Estimates, from a fitted model

# ML-estimated compression modulus [GPa]; ML-estimated formation enthalpy [eV per atom]; ML-estimated melting temperature [K]; ML-estimated Young's modulus [GPa]; ML-estimated thermal conductivity [W/m·K]
Zn0.96Cu0.03Pb0.01Ta0.01C0.99O3 = 124 -1.68 1139 130 3.28
Co2ScC = 184 -0.39 1695 202 19.4
Ga2PdO5 = 180 -1.55 1552 203 7.5
Zn0.05Ni0.95O = 192 -1.26 2053 226 17.0
NiGe2S5O12 = 38.1 -1.33 839 64 3.10
Mg0.71Fe0.29O = 159 -2.65 2227 241 9.2
Sc6I5 = 34.3 -1.10 1424 49.7 1.36
Sr6Fe6S17 = 49.7 -1.28 1272 58 1.66
Si(Cu3S4)2 = 86 -0.36 1134 72 1.55
WO = 268 -1.13 2202 299 25.3
CoTeH2O5 = 79 -1.20 1004 102 3.04
Co2In (P63/mmc) = 141 0.06 1282 125 15.3
Hf2AlN = 180 -1.16 2536 265 30.9
Li2GeCu (Fm-3m, #225) = 64 -0.31 1057 93 74
Pb0.9Fe0.1S = 40.0 -0.51 1092 47.3 0.72
NiAs1.99P0.01 = 133 -0.28 1174 158 32.2